Estimates, from a fitted model

ML-estimated bandgap [eV]
Cl12 I2 Ir2 Ni1 Sb2 is 1.77
Ag1 Ir2 Lu1 Se8 Si1 is 1.19
Zn0.2Ni0.8WO4 is 3.12
Ti0.99Ge0.01SnO3 is 1.84
LiSbTeO4 is 3.68
FeSi4 is 0.44
In1.92Cr0.08FeS4 is 1.36
Cu0.9Ag0.1I is 2.95